crystal; symmetry; case; functional; remark; donor level (0/+) above Ev [eV]
InAlN2; I-42d; Tb on In's site; ML-r2SCAN with HSE06 band edges; "further charges may be stable; 4f levels left out"; 0.1
RbAgSe4; P212121; Se-site N; ML-HSE06; further charges may be stable; 0.3
ordered BaSe0.2S0.8; C2/m; Se self-interstitial; ML-HSE06; further charges may be stable; 0.4
BaLiAs; P63/mmc; Ba antisite on the Li site; ML-r2SCAN with HSE06 band edges; further charges may be stable; 1.3